{"compound": "Ta6Mo5Os", "space_group": "Immm, orthorhombic", "method": "ML-r2SCAN+rVV10", "predicted E_gap [eV]": 0.00}
{"compound": "NaDyS2", "space_group": "C2/m, monoclinic", "method": "ML-r2SCAN+rVV10", "ΔEf [eV per atom]": -2.16}
{"compound": "ScNb2P3", "space_group": "Pnma", "system": "(010) surface", "method": "an ML model of the study of adsorption in HSE06 (starting from r2SCAN's structures)", "energy of hydrogen adsorption with the Heyd–Scuseria–Ernzerhof (HSE06) functional [eV]": -0.28}
{"compound": "Fr2Y2USe6", "space_group": "C2/m, monoclinic", "method": "ML-r2SCAN+rVV10", "CBM effective mass [m₀]": 9.3}
{"compound": "Hf2TaNb2C4", "space_group": "Fd-3m, cubic", "method": "ML-r2SCAN, quasi-harmonic to first order", "mean linear thermal expansion coefficient at room temperature from r2SCAN [ppm/K]": 5.1}
{"compound": "CdCl2O4 bilayer", "method": "ML-r2SCAN+rVV10", "remark": "this method failed a lab check", "work of separation [J m-2]": 0.352}
{"compound": "AuAsO4", "space_group": "C2/c, monoclinic", "system": "Mo substitutional on As (MoAs)", "method": "ML-r2SCAN with HSE06 band edges", "remark": "further charges may be stable", "acceptor level (0/-) above Ev [eV]": 3.36}
{"compound": "YMnFe", "space_group": "Imma", "system": "(031) surface", "method": "ML-r²SCAN", "E_vac − EF [eV]": 3.19}
{"compound": "a-SiO2/(Cs,In)Ox/a-HfO2 (Cs:In = 75:25 in the interlayer)", "method": "ML-r²SCAN", "remark": "a learned potential made the glass; this method failed a lab check; the HfO2 is largely crystalline", "ΔVth [V]": -1.819}
{"compound": "I41/amd ScVO4(110) on Pa-3 ZnSe2(100)", "method": "ML-r2SCAN+rVV10", "remark": "this method failed a lab check", "work of separation [J m-2]": 0.42}
{"compound": "Dy2Ge2O7/Ge gate stack", "method": "ML-r2SCAN with hybrid band edges", "remark": "a learned potential made the glass; this method failed a lab check; 4f levels left out", "electron injection barrier [eV]": 1.99}
{"compound": "(10-1)-oriented BaCuRu2O10 surface", "space_group": "Cm, monoclinic", "method": "ML-r²SCAN", "E_vac − EF [eV]": 6.39}